{"compound": "Ba2Ra4Zn6P6O3", "space_group": "R3m", "method": "ML-r2SCAN and r2SCAN+rVV10", "high-frequency dielectric constant ε∞": 7.95}
{"compound": "Sc7In12", "space_group": "P-1", "system": "(01-2) surface", "method": "ML-r2SCAN meta-GGA", "surface energy [J m⁻²]": 0.94}
{"compound": "P63/mmc Mg(0001) on P-4m2 Ga2AsP(100) [zincblende (110)], fit 2", "method": "ML-r2SCAN+rVV10", "remark": "this method failed a lab check", "interface separation energy [J m⁻²]": 1.12}
{"compound": "amorphous germanium titanium oxide (Ge0.81Ti0.19O2)", "method": "ML-r2SCAN+rVV10", "remark": "a learned potential made the glass", "Young's modulus [GPa]": 47.2}
{"compound": "amorphous Si66Li20Ti14 oxide", "method": "ML-r2SCAN with HSE06's shift", "remark": "a learned potential made the glass; this method failed a lab check", "estimated Eg (Tauc) [eV]": 4.75}
{"compound": "TbCo2Ni3", "space_group": "Cmmm", "method": "ML-r2SCAN meta-GGA", "plasma energy ħω_p [eV]": 4.14}
{"compound": "(1 0 1)-oriented ScBiTe3 surface", "space_group": "Pnma", "method": "ML-r2SCAN+D4", "IP [eV]": 4.94}
{"compound": "Pm-3m ScPt3(111) on P-3m1 SrMg2As2(0001)", "method": "ML-r2SCAN+rVV10", "remark": "this method failed a lab check", "interface separation energy [J m⁻²]": 1.84}
{"compound": "Mg-doped Cu at 700 K", "method": "ML-r2SCAN meta-GGA", "Gibbs free energy of grain boundary segregation [eV]": -0.45}
{"compound": "CsLi3S3", "space_group": "R-3", "system": "(11-26) surface", "method": "ML-r2SCAN meta-GGA", "surface energy [J m⁻²]": 0.30}
{"compound": "CaMnBr", "space_group": "P42/mmc", "method": "ML-r2SCAN meta-GGA", "modulus of rigidity [GPa]": 17.3}
{"compound": "C14H13TaO7", "space_group": "P21", "method": "ML-r2SCAN+rVV10", "mh* [m_e]": 8.0}
{"compound": "film of cubic BeTe (110) on tetragonal SnO2 (100), coincidence cell 3", "method": "ML-r2SCAN+rVV10 with HSE06 band edges", "VBO (BeTe − SnO2) [eV]": 3.19}
{"compound": "B2As", "space_group": "C2/m", "method": "ML-r2SCAN+rVV10", "modulus of rigidity [GPa]": 52}
{"compound": "LiMgAlP2", "space_group": "P-4m2", "system": "(101) surface", "method": "ML-r2SCAN meta-GGA", "IP [eV]": 4.50}
{"compound": "amorphous Fe–Mg–Zr (65 at.% Fe, 20 at.% Mg and 15 at.% Zr)", "method": "ML-r2SCAN meta-GGA", "remark": "a learned potential made the glass", "density (d) [g/cm3]": 6.02}